Rough figures, taken from calculations and perturbed at random.

When a Sr_Hf-In_Hf pair in monoclinic HfO₂ (remark: the host may rearrange around In_Hf–Sr_Hf(+2); the host may rearrange around Sr_Hf(+2)) is treated with approximate HSE06, the binding energy (positive if they attract) (In_Hf(0) + Sr_Hf(+2) → In_Hf–Sr_Hf(+2)) is about 0.67 eV.
For a system consisting of a Ga_As-Ga_As pair in GaAs, the approximate HSE06 binding energy (positive if they attract) (Ga_As(+1) + Ga_As(+1) → Ga_As–Ga_As(+2)) is 0.8 eV.
For the binding energy (positive if they attract) (Sr_Hf(-2) + v_O(-2) → Sr_Hf–v_O(-4)) of a V_O-Sr_Hf pair in HfZrO₄ (Pc, #7, chemically ordered alloy), approximate PBE0 yields 0.11 eV.
The approximate HSE06 binding energy (positive if they attract) (Fermi level at the conduction band's bottom) for a Zn_Ga-Zn_Ga pair in GaAs is -0.8 eV.
Density functional theory with approximate PBE0 puts the binding energy (positive if they attract) (Ga_Al(0) + v_Al(-2) → Ga_Al–v_Al(-2)) for a V_Al-Ga_Al pair in corundum (Al₂O₃) (remark: Ga_Al–v_Al can rearrange into a lower defect; v_Al can rearrange into a lower defect) at about -0.03 eV.
Within approximate HSE06, the binding energy (positive if they attract) (Fermi level at the conduction band's bottom) for a Si_Ga-As_Ga pair in GaAs comes to 0.06 eV.
We consider a V_Ge-F_O pair in rutile GeO₂ (P4₂/mnm, #136) (remark: the host may rearrange around F_O–v_Ge(0); F_O–v_Ge can rearrange into a lower defect; the host may rearrange around v_Ge(-1); v_Ge can rearrange into a lower defect), for which the approximate r²SCAN binding energy (positive if they attract) (F_O(+1) + v_Ge(-1) → F_O–v_Ge(0)) is about 1.6 eV.
In the case of Mg on Zn's site next to a vacancy of In in InGaZnO4 (P2/m, an ordered alloy) (remark: the host may rearrange around Mg_Zn–v_In(0); Mg_Zn–v_In can rearrange into a lower defect; the host may rearrange around v_In(0)), the binding energy (positive if they attract) (Mg_Zn(0) + v_In(0) → Mg_Zn–v_In(0)) from approximate r²SCAN is -0.3 eV.
Question: For N on O's site next to N on O's site in cubic Y2O3 (Ia-3), what is the binding energy (positive if they attract) (Fermi level at the conduction band's bottom) in approximate HSE06? Answer: about -0.57 eV.
Note on a C_B-Be_B pair in cubic BN: binding energy (positive if they attract) (Fermi level at the valence band's top) with approximate HSE06 is 0.55 eV.
For the binding energy (positive if they attract) (C_O(-1) + Sr_Hf(-2) → C_O–Sr_Hf(-3)) for a Sr_Hf-C_O pair in monoclinic HfO₂ (P2₁/c, #14), the approximate PBE0 value is about -0.5 eV.
Note on a Fᵢ-Zn_In pair in cubic In₂O₃ (remark: Zn_In–F_i can rearrange into a lower defect; F_i can rearrange into a lower defect): binding energy (positive if they attract) (Fermi level at mid-gap) with approximate HSE06 is about 0.2 eV.
Note that the approximate PBE0 binding energy (positive if they attract) (C_O(+6) + Sr_Hf(-1) → C_O–Sr_Hf(+5)) for a Sr_Hf-C_O pair in ferroelectric orthorhombic HfO₂ (remark: C_O–Sr_Hf(+5) has rearranged away from the named sites; C_O–Sr_Hf(+5) may not be converged; the host may rearrange around C_O(+6); C_O(+6) may not be converged) is about 2.2 eV.
If approximate HSE06 is used for S on O's site next to a vacancy of O in wurtzite ZnO (P63mc), the resulting binding energy (positive if they attract) (Fermi level at the conduction band's bottom) is 0.59 eV.
